Formula; Functional; Remark; Electron barrier [eV]
TiN(100)/1L-GaS junction; ML-r2SCAN+rVV10 with HSE06 band edges; this method failed a lab check; 0.23
monolayer SnS on PtTe2; ML-r2SCAN+rVV10 with HSE06 band edges; this method failed a lab check; 1.15
As(01-12)/1L-GaTe junction; ML-r2SCAN+rVV10 with HSE06 band edges; this method failed a lab check; 0.82
monolayer SnS on Re(0001); ML-r2SCAN+rVV10 with HSE06 band edges; this method failed a lab check; 0.91
Ru(0001)/1L-GaSe junction; ML-r2SCAN+rVV10 with HSE06 band edges; this method failed a lab check; 0.90
Mg(0001)/1L-MoSSe (Se side down) junction; ML-r2SCAN+rVV10 with HSE06 band edges; this method failed a lab check; 0.59
monolayer BiOCl on ZrC(100); ML-r2SCAN+rVV10 with HSE06 band edges; this method failed a lab check; -0.35
Ni(100)/1L-HfSe2 junction; ML-r2SCAN+rVV10 with HSE06 band edges; this method failed a lab check; 0.25
Hf(0001)/1L-ZrSe2 junction; ML-r2SCAN+rVV10 with HSE06 band edges; this method failed a lab check; 0.36
Au(100)/1L-arsenene junction; ML-r2SCAN+rVV10 with HSE06 band edges; this method failed a lab check; 0.73
Cu3Au(111)/1L-SnS junction; ML-r2SCAN+rVV10 with HSE06 band edges; this method failed a lab check; 1.00
Ag(111)/1L-GaTe junction; ML-r2SCAN+rVV10 with HSE06 band edges; this method failed a lab check; 0.42